Surrogate-model predictions

* wurtzite GaN (P63mc), interstitial Cr next to interstitial Li: ML-hybrid DFT (HSE06) (remark: shallow levels aren't counted) (+2/+1) defect level above the top of the valence band 2.17 eV
* monoclinic HfO2 (P2_1/c), Cu–K defect pair (Cu_i–K_i): ML-hybrid DFT (HSE06) binding energy of the complex (> 0 is attractive) for Cu_i••• + K_i• → (Cu_i-K_i)•••• -0.42 eV
* 2H-WS2 (P63/mmc), Si on S's site next to Ti on W's site: surrogate hybrid DFT (HSE06) binding energy of the complex (> 0 is attractive) for Si_S× + Ti_W′ → (Si_S-Ti_W)′ 0.26 eV
* beta-Ga2O3, Si–F defect pair (Si_Ga–F_i): ML-estimated hybrid DFT (HSE06) binding energy of the complex (> 0 is attractive) for Si_Ga• + F_i× → (Si_Ga-F_i)• -0.04 eV
* InP, Ga–C defect pair (Ga_P–C_i): surrogate hybrid DFT (HSE06) binding energy of the complex (> 0 is attractive) for Ga_P× + C_i× → (Ga_P-C_i)× 1.62 eV
* Si, migration of the Ru_Si–Va_Si pair, charge state +2: estimated DFT (r2SCAN) migration barrier 1.74 eV
* HfZrO4 (Pc), C on O's site next to interstitial Cu, an ordered alloy: surrogate hybrid DFT (HSE06) binding energy of the complex (> 0 is attractive) for neutral pair from neutral constituents 3.16 eV
* baddeleyite (ZrO2), Cl–Nb defect pair (Cl_O–Nb_Zr): surrogate hybrid DFT (HSE06) binding energy of the complex (> 0 is attractive) for Fermi energy at the conduction band edge 0.53 eV